According to ML-r2SCAN+rVV10 with HSE06 band edges, the Pnma CaSc2O4(001)/Pnma BaCl2(001) interface has a valence band offset E_v(CaSc2O4) − E_v(BaCl2) of 0.81 eV.
At the ML-r2SCAN+rVV10 with HSE06 band edges level, the Immm Na2PtO2(010)/P-43m Cu3VS4(100) interface shows a valence band offset E_v(Na2PtO2) − E_v(Cu3VS4) of 0.54 eV.
At the ML-r2SCAN+rVV10 with HSE06 band edges level, the I4_1/a BaAu2O4(110)/P3_221 SiO2(10-10) interface shows a valence band offset E_v(BaAu2O4) − E_v(SiO2) of 1.91 eV.
At the ML-r2SCAN+rVV10 with HSE06 band edges level, the P-3m1 SrMg2As2(0001)/F-43m InP(110) interface shows a valence band offset E_v(SrMg2As2) − E_v(InP) of 0.14 eV.
According to ML-r2SCAN+rVV10 with HSE06 band edges, the Fm-3m NaBr(100)/P-4m2 Ga2AsP(100) [zincblende (110)] interface has a valence band offset E_v(NaBr) − E_v(Ga2AsP) of -2.37 eV.
At the ML-r2SCAN+rVV10 with HSE06 band edges level, the I-42d MgGeAs2(101)/Cc Cu2GeSe3(010) interface shows a valence band offset E_v(MgGeAs2) − E_v(Cu2GeSe3) of -0.18 eV.
According to ML-r2SCAN+rVV10 with HSE06 band edges, the P-3m1 Nd2O2Se(01-11)/I-4 InPS4(100) interface (remark: 4f levels left out) has a valence band offset E_v(Nd2O2Se) − E_v(InPS4) of 1.72 eV.
At the ML-r2SCAN+rVV10 with HSE06 band edges level, Pnma LaFeO3(001) on Pm-3m CsPbCl3(100) shows a valence band offset E_v(LaFeO3) − E_v(CsPbCl3) of -1.35 eV.
According to ML-r2SCAN+rVV10 with HSE06 band edges, the P4/nmm SrHBr(001)/Fm-3m CaF2(110) interface, coincidence cell 2 has a valence band offset E_v(SrHBr) − E_v(CaF2) of 2.18 eV.
According to ML-r2SCAN+rVV10 with HSE06 band edges, the P6_3mc ZnO(10-10)/R3m KBrO3(11-20) interface has a valence band offset E_v(ZnO) − E_v(KBrO3) of 1.26 eV.
At the ML-r2SCAN+rVV10 with HSE06 band edges level, Fm-3m Mg2Si(110) on Pnnm CaBr2(100) shows a valence band offset E_v(Mg2Si) − E_v(CaBr2) of 3.80 eV.
According to ML-r2SCAN+rVV10 with HSE06 band edges, Cmcm CaSO4(100) on P-3m1 AgScSe2(10-12) has a valence band offset E_v(CaSO4) − E_v(AgScSe2) of -4.03 eV.
According to ML-r2SCAN+rVV10 with HSE06 band edges, the I4/mmm K2HgO2(001)/P4_2/mnm TiO2(100) interface has a valence band offset E_v(K2HgO2) − E_v(TiO2) of 2.29 eV.
At the ML-r2SCAN+rVV10 with HSE06 band edges level, I41/amd Mg2NF(001) on R-3m NaYS2(10-14), fit 2 shows a valence band offset E_v(Mg2NF) − E_v(NaYS2) of 0.31 eV.
At the ML-r2SCAN+rVV10 with HSE06 band edges level, the P4_2/nmc HfO2(100)/I-4 ZnIn2Te4(100) interface, coincidence cell 2 shows a valence band offset E_v(HfO2) − E_v(ZnIn2Te4) of -1.69 eV.
According to ML-r2SCAN+rVV10 with HSE06 band edges, I4/mmm Bi2O2Se(112) on Fm-3m Ar(100), fit 3 has a valence band offset E_v(Bi2O2Se) − E_v(Ar) of 5.77 eV.
According to ML-r2SCAN+rVV10 with HSE06 band edges, the Pnma BeAl2O4(101)/Fm-3m LiBr(110) interface, coincidence cell 2 has a valence band offset E_v(BeAl2O4) − E_v(LiBr) of -1.52 eV.
According to ML-r2SCAN+rVV10 with HSE06 band edges, R-3m SmSI(0001) on Fm-3m Na2Se(111) (remark: 4f levels left out) has a valence band offset E_v(SmSI) − E_v(Na2Se) of -1.97 eV.
According to ML-r2SCAN+rVV10 with HSE06 band edges, the R-3m LaCuO2(01-12)/Pnma Sr2Sn(100) interface has a valence band offset E_v(LaCuO2) − E_v(Sr2Sn) of -3.17 eV.
According to ML-r2SCAN+rVV10 with HSE06 band edges, the Fd-3m MgAl2O4(100)/P-3m1 MgAl2C2(0001) interface has a valence band offset E_v(MgAl2O4) − E_v(MgAl2C2) of -4.26 eV.
According to ML-r2SCAN+rVV10 with HSE06 band edges, I41/a CaZnF4(001) on C2/m Ga2O3(100) has a valence band offset E_v(CaZnF4) − E_v(Ga2O3) of -2.23 eV.
At the ML-r2SCAN+rVV10 with HSE06 band edges level, the Fm-3m Cs2TeBr6(100)/Fm-3m LiI(100) interface shows a valence band offset E_v(Cs2TeBr6) − E_v(LiI) of -0.12 eV.
According to ML-r2SCAN+rVV10 with HSE06 band edges, the Fm-3m CaO(100)/Fd-3m Ge(100) interface has a valence band offset E_v(CaO) − E_v(Ge) of -3.22 eV.
At the ML-r2SCAN+rVV10 with HSE06 band edges level, I-42d CuGaSe2(110) on F-43m BeSe(100) shows a valence band offset E_v(CuGaSe2) − E_v(BeSe) of 0.59 eV.